amorphous Si78Fe14Sr8 oxide / ML-r2SCAN+rVV10 (remark: a learned potential made the glass) / E 63 GPa
Sb (R-3m), dilute limit of Sr doping / ML-r2SCAN+rVV10 / enthalpy of solution from the pure element -1.2 eV
YMg4Ta5 (P4/nmm) / ML-DFT-r2SCAN / modulus of rigidity (G) 39 GPa
YCo6Si6 (P6/mmm), (20-21) surface / an ML model of the study of adsorption in HSE06+D4 (starting from r2SCAN's structures) / HSE06-D4 adsorption energy of CO -2.5 eV
monolayer antimonene on Co(10-10) / ML-r2SCAN+rVV10 with HSE06 band edges (remark: this method failed a lab check) / φBn 0.9 eV
CGeMgMn(0001) slab (P-3m1) / ML-RPBE / DFT (RPBE) adsorption energy for N* -0.3 eV
gallium(010) on a ζ-Fe2N-structured dimolybdenum carbide (101) substrate / ML-r2SCAN+rVV10 (remark: this method failed a lab check) / interfacial cleavage energy 3.0 J m⁻²
monolayer TiS3 on AuIn2(111) / ML-r2SCAN+rVV10 with HSE06 band edges (remark: this method failed a lab check) / φBn 0.2 eV
Ba6Sr2As3NF2 (Amm2) / ML-DFT-r2SCAN / modulus of rigidity (G) 22 GPa
glassy 90.1SiO₂-9.9Y₂O₃ (mol%) / ML-DFT-r2SCAN (remark: a learned potential made the glass) / energy of formation -3.1 eV per atom
single-layer tin monosulfide contacted by ruthenium dioxide (110) / ML-r2SCAN+rVV10 / work per unit area to rigidly separate the interface 1.9 J m⁻²
N₂Zr₃ (P3m1) / ML-DFT-r2SCAN / ρ(300 K) 64 μΩ-cm
amorphous Si72Al28 oxynitride with 10% N / ML-r2SCAN with HSE06's shift (remark: a learned potential made the glass; this method failed a lab check) / estimated band gap energy by the Tauc method 6.2 eV
Al₄Au₂InMnPt₆Rh₂ (P1) / ML-DFT-r2SCAN / bulk modulus K 188 GPa
AlLiTe₂ (I-42d), substitutional Os impurity at the Al site / ML-r2SCAN with HSE06 band edges (remark: further charges may be stable) / trap level Et − Ev (-/0) 1.8 eV
NbPRh (Pnma), neutral Rh vacancy, Rh-rich limit / ML-DFT-r2SCAN / defect formation energy 1.3 eV
F₁₁SmZr₂ (P2/m) / ML-DFT-r2SCAN / εs 9
monolayer SnSe2 on VN(100) / ML-r2SCAN+rVV10 / work per unit area to rigidly separate the interface 0.9 J m⁻²
Ir₂Ta (Immm) / ML-r2SCAN+rVV10, from the Fermi surface / average Drude plasma frequency 5.1 eV
C₁₆H₃₀CrO₄P₂ (P-1) / ML-r2SCAN+rVV10 / conduction-band effective mass 19 m_e
Fm-3m BaS(100) on P-3m1 SrO2H2(0001) / ML-r2SCAN+rVV10 with HSE06 band edges / band offset VBM(BaS) − VBM(SrO₂H₂) 2.0 eV
PdScSe₃Y (Cmcm), Se self-interstitial / ML-DFT-HSE06 (remark: further charges may be stable) / trap level Et − Ev (0/+) 0.1 eV
platinum(111) on a matlockite-structured bismuth oxychloride (001) substrate / ML-r2SCAN+rVV10 with HSE06 band edges / φBn 0.6 eV
BeHgS₂ (Pna2₁), Hg vacancy, optimal growth conditions for forming the defect / ML-r2SCAN with HSE06 band edges (remark: further charges may be stable) / defect formation energy E^f for a mid-gap Fermi level 1.1 eV